Estimates, from a fitted model

Each compound, then its ML-estimated a-axis lattice constant [Å]
Cs0.12Rb1.88SbCl6 (Fm-3m): 10.65
Ag4CdS8 (P63/mmc): 7.67
IrCuGa2 (Fm-3m): 6.32
MoRb3Cl6 (P-31c): 9.28
Dy3Ni7B1.6C0.4 (P63/mmc): 6.010
LiZr2ScO6 (Pm-3m): 4.976
Hg0.65Zn0.35Se (P63mc): 4.437
KHoW2S8 (P-3c1): 8.75
HHg (I4/mmm): 3.739
CuLaBN (P4/nmm): 3.817
NbLi3S4 (I-43m): 7.83
RhAl8Mn4 (I4/mmm): 7.62
Cu2Ta2BaO8 (I41/acd): 5.363
Pt0.94Au0.06 (Fm-3m): 5.624
GdZnTl (P63/mmc): 5.071
Ni2Mo3C0.43N0.57 (P4132): 7.73
Ag2SrB2 (I4/mmm): 4.265
In3RuCe10 (P63/mmc): 8.72
CsTmCl3 (Pm-3m): 5.654
W2ErP4 (I4/mmm): 6.092
Al8In2Tb (P4/mmm): 5.209
ZrBr4 (Pa-3): 10.58
Pr3Ga13B2 (P6/mmm): 4.545
Tb0.38Tm0.62VO4 (I41/amd): 7.17
InY3N (Pm-3m): 4.778
Mn3GeO (Pm-3m): 4.268
EuLa5 (P63/mmc): 5.080
CsRu6H6 (Fm-3): 7.36
WYN3 (R3c): 6.275
Ru2YbSi2 (I4/mmm): 4.112
Al0.72Ge0.28As (F-43m): 5.851
SrRbSeF (P4/nmm): 4.471